At the ML-HSE06 level, MnCrN₂ [#122] shows an estimated Eg of 0.43 eV.
According to ML-HSE06, SrZn₅Hg₃ [#35] has an estimated Eg of 0.00 eV.
At the ML-HSE06+D3 level, HfSeS [#160] shows an estimated Eg of 1.35 eV.
At the ML-HSE06 level, SrNiAgP [#129] shows an estimated Eg of 0.00 eV.
According to ML-HSE06, C18H8P4Te2 [C2/m] has an estimated Eg of 2.15 eV.
According to ML-HSE06, Ba₂ReO₄ [#139] has an estimated Eg of 2.08 eV.
At the ML-HSE06 level, TcSeO₆F [#14] shows an estimated Eg of 4.35 eV.
At the ML-HSE06 level, Ba₈Pd₄Nb₃O₁₈ [#221] shows an estimated Eg of 0.00 eV.
According to ML-HSE06, Sb₂TeS₂ [#166] has an estimated Eg of 1.06 eV.
According to ML-HSE06, Fr₂LiSbF₆ [#225] has an estimated Eg of 5.45 eV.
According to ML-HSE06, Pd₃PtSe₈ [#1] has an estimated Eg of 0.03 eV.
According to ML-HSE06, Ba₃ScZrTi₆ [#15] has an estimated Eg of 0.00 eV.
At the ML-HSE06 level, Ac₂TaNb(PO₄)₄(SO₄)₂ [#1] shows an estimated Eg of 4.20 eV.
At the ML-HSE06 level, NaYAg₃Sc₃S₈ [#166] shows an estimated Eg of 2.53 eV.
According to ML-HSE06, TcBWO₈ [#20] has an estimated Eg of 3.59 eV.
According to an ML model of an optimally tuned hybrid with spin-orbit coupling, Cd₅TeSe₄ [#156] has an estimated Eg of 1.08 eV.